{"compound": "Ta2TiGe2", "space_group": "P4/mbm", "system": "(310) surface", "method": "ML-PBEsol", "surface energy [J m-2]": 2.13}
{"compound": "Ba2CaPN", "space_group": "P4/nmm", "method": "ML-r2SCAN", "rigidity modulus [GPa]": 23.0}
{"compound": "Tb(IO3)3", "space_group": "P21/c", "method": "ML-r2SCAN", "hole effective mass mh* [m_0]": 5.9}
{"compound": "C14F8S2", "space_group": "P21/c", "method": "ML-r2SCAN+rVV10", "hole effective mass mh* [m_0]": 4.7}
{"compound": "amorphous Zr0.7Sc0.3O1.59N0.18 on monolayer MoS2", "method": "ML-r2SCAN with hybrid band edges", "remark": "a learned potential made the glass; this method failed a lab check", "ΔEc (Zr0.7Sc0.3O1.59N0.18 relative to MoS2) [eV]": 1.99}
{"compound": "YPd2Ge2", "space_group": "I4/mmm", "system": "(103) surface", "method": "ML-r2SCAN", "H adsorption energy (r2SCAN) [eV]": -0.03}
{"compound": "Sc2In3FeF9", "space_group": "I-4m2", "method": "ML-r2SCAN", "electronic contribution to the dielectric constant from r2SCAN": 4.01}
{"compound": "non-crystalline Si30.5La8.1O38.1N23.3", "method": "ML-r2SCAN", "remark": "a learned potential made the glass", "formation energy per atom [eV/atom]": -2.32}
{"compound": "YPt4In", "space_group": "Cmmm", "method": "ML-r2SCAN", "bulk modulus K [GPa]": 175}
{"compound": "K3IrSn12", "space_group": "Fm-3", "method": "ML-r2SCAN", "plasma frequency [eV]": 1.52}
{"compound": "Rb2CdSiTe3Se", "space_group": "Cm", "method": "ML-r2SCAN+rVV10", "remark": "without LO-TO splitting", "highest Γ-point phonon frequency [1/cm]": 405}
{"compound": "non-crystalline Ti25.6Si11O44.4N19", "method": "ML-r2SCAN+rVV10", "remark": "a learned potential made the glass", "elastic modulus (E) [GPa]": 136}
{"compound": "Au6Sc3Al", "space_group": "P21/m", "method": "ML-r2SCAN", "plasma frequency [eV]": 3.14}
{"compound": "ScPSe3S", "space_group": "P-1", "system": "Ba on Sc's site, in the growth that favours it most", "method": "ML-r2SCAN+rVV10 with HSE06 band edges", "remark": "further charges may be stable", "formation energy ΔEf with the Fermi level at the center of the bandgap [eV]": 1.78}
{"compound": "ZrTe2/single-layer BiOBr contact", "method": "ML-r2SCAN+rVV10", "unrelaxed work of separation W_sep [J m-2]": 0.21}
{"compound": "Ca4Al2SiSnTe6", "space_group": "Cm", "method": "ML-r2SCAN", "κL (avg., isotopically pure, 300 K, r2SCAN-BTE) [W/m-K]": 1.23}